## amorphous Ge32Sb24As7Te37
ML-HSE06 results
remark: a learned potential made the glass
estimated electronic gap not counting tail states: 1.2 eV

## amorphous Mg-Si-Al-O (cation ratio Mg:Si:Al = 59:35:6)
ML-HSE06 results
remark: a learned potential made the glass
estimated band gap including tail states: 5.2 eV

## amorphous La26.6Si12O56.5N4.9
ML-r²SCAN results
remark: a learned potential made the glass
estimated band gap including tail states: 3.6 eV

## amorphous La-Si-Al-Sr-O (cation ratio La:Si:Al:Sr = 38:28:28:6)
ML-HSE06 results
remark: a learned potential made the glass
estimated band gap including tail states: 5.5 eV

## amorphous Al-Si-Sc-Y-O (cation ratio Al:Si:Sc:Y = 35:24:22:19)
ML-r²SCAN results
remark: a learned potential made the glass
estimated band gap including tail states: 4.4 eV

## amorphous Si75Al25 oxynitride with 40% N
ML-HSE06 results
remark: a learned potential made the glass
estimated band gap including tail states: 4.6 eV

## amorphous Si21.3Al10.6Sr7.5O49.7N10.9
ML-r²SCAN results
remark: a learned potential made the glass
estimated band gap including tail states: 3.6 eV

## amorphous Ge-Ta-Y-O (cation ratio Ge:Ta:Y = 74:22:4)
ML-r²SCAN results
remark: a learned potential made the glass
estimated band gap including tail states: 3.8 eV

## amorphous Mg-Al-Si-O (cation ratio Mg:Al:Si = 52:31:17)
ML-r²SCAN results
remark: a learned potential made the glass
estimated band gap including tail states: 3.9 eV

## amorphous Si56Y30Sc14 oxynitride with 27% N
ML-r²SCAN results
remark: a learned potential made the glass
estimated band gap including tail states: 3.5 eV

## amorphous Ga49As15S36
ML-r²SCAN+D3 results
remark: a learned potential made the glass
estimated electronic gap not counting tail states: 2.0 eV

## amorphous Te-Ta-O (cation ratio Te:Ta = 67:33)
ML-HSE06 results
remark: a learned potential made the glass
estimated band gap including tail states: 3.6 eV

## amorphous Te38Se20Ge13S29
ML-r²SCAN+D3 results
remark: a learned potential made the glass
estimated electronic gap not counting tail states: 1.3 eV

## amorphous As61Al29Sc10 oxide
ML-r²SCAN results
remark: a learned potential made the glass
estimated band gap including tail states: 3.6 eV

## amorphous palladium-gallium-antimony-tellurium-selenium (24 at.% Pd, 11 at.% Ga, 26 at.% Sb, 31 at.% Te and 8 at.% Se)
ML-r²SCAN+D3 results
remark: a learned potential made the glass
estimated electronic gap not counting tail states: 1.4 eV

## amorphous Si-Al-Ti-Sr-O (cation ratio Si:Al:Ti:Sr = 67:23:6:4)
ML-r²SCAN results
remark: a learned potential made the glass
estimated band gap including tail states: 3.4 eV

## amorphous Si47Te49Se4
ML-r²SCAN+D3 results
remark: a learned potential made the glass
estimated electronic gap not counting tail states: 1.4 eV

## amorphous Y-Si-Ta-O (cation ratio Y:Si:Ta = 49:39:12)
ML-r²SCAN results
remark: a learned potential made the glass
estimated band gap including tail states: 4.3 eV

## amorphous Mg47As43Y10 oxide
ML-HSE06 results
remark: a learned potential made the glass
estimated band gap including tail states: 4.8 eV

## amorphous gallium-germanium-selenium (23 at.% Ga, 18 at.% Ge and 59 at.% Se)
ML-r²SCAN+D3 results
remark: a learned potential made the glass
estimated electronic gap not counting tail states: 1.9 eV

## amorphous Si17.7Al13.7Sc7.9O46.8N14
ML-r²SCAN results
remark: a learned potential made the glass
estimated band gap including tail states: 3.3 eV

## amorphous Si20.1Mg13.8Y5.5O57.6N3
ML-HSE06 results
remark: a learned potential made the glass
estimated band gap including tail states: 5.0 eV

## amorphous Ge59Ta41 oxide
ML-HSE06 results
remark: a learned potential made the glass
estimated band gap including tail states: 4.8 eV

## amorphous La50Al29Si21 oxide
ML-HSE06 results
remark: a learned potential made the glass
estimated band gap including tail states: 5.4 eV